Estimated by a model fitted to DFT

Im-3m Nb(111) on Pm-3m AuZn(100) was studied in estimated r2SCAN+rVV10, where its work of separation equals 3.9 J/m^2. Within estimated r2SCAN+rVV10, PrPt2(110) on a lanthanum chromite (001) substrate (remark: this method failed a lab check: work of separation) is found to have a work of separation of 2.5 J/m^2. Cu3Au(111)/Ta-ended ditantalum nitride (10−11) was studied in estimated r2SCAN+rVV10 (remark: this method has passed no lab check, and failed one on pairs that react), where its work of separation equals 3.8 J/m^2. Within estimated r2SCAN+rVV10, hexagonal niobium nitride (10-10) on a cuprous oxide (110) substrate (remark: this method failed a lab check: work of separation) is found to have a work of separation of 1.4 J/m^2. Within estimated r2SCAN+rVV10, LuIr2(110) on a LaZn(110) substrate is found to have a work of separation of 3.8 J/m^2. Within estimated r2SCAN+rVV10, rhodium(111) on a zirconium(0001) substrate is found to have a work of separation of 5.7 J/m^2. Within estimated r2SCAN+rVV10, I4/mcm CoSn2(110) on I4/mcm W2B(101) is found to have a work of separation of 3.4 J/m^2. YGe(111) on a germanium monosulfide (100) substrate was studied in estimated r2SCAN+rVV10 (remark: this method failed a lab check: work of separation), where its work of separation equals 0.9 J/m^2. calcium(111)/Ta-ended Ta2AlC(0001) was studied in estimated r2SCAN+rVV10 (remark: this method has passed no lab check, and failed one on pairs that react), where its work of separation equals 2.3 J/m^2. Within estimated r2SCAN+rVV10, platinum(100) on a strontium zinc oxide (001) substrate (remark: this method failed a lab check: work of separation) is found to have a work of separation of 1.9 J/m^2. Within estimated r2SCAN+rVV10, zinc telluride (110) on a zinc oxide (10-10) substrate is found to have a work of separation of 0.5 J/m^2. P63/mcm Zr5Al3C(0001) on Im-3m Ta(111) was studied in estimated r2SCAN+rVV10, where its work of separation equals 5.2 J/m^2. Within estimated r2SCAN+rVV10, Im-3m Fe(110) on I-42d ZnGeAs2(100) (remark: this method failed a lab check: work of separation) is found to have a work of separation of 2.6 J/m^2. Within estimated r2SCAN+rVV10, nickel(111)/V-ended trivanadium silicide (111) (remark: this method has passed no lab check, and failed one on pairs that react) is found to have a work of separation of 4.5 J/m^2. Within estimated r2SCAN+rVV10, P42/mnm GeO2(100) on Fm-3m RbF(100) is found to have a work of separation of 0.2 J/m^2. I4/mcm Co2B(101) on Fm-3m LaTe(100) was studied in estimated r2SCAN+rVV10, where its work of separation equals 2.2 J/m^2.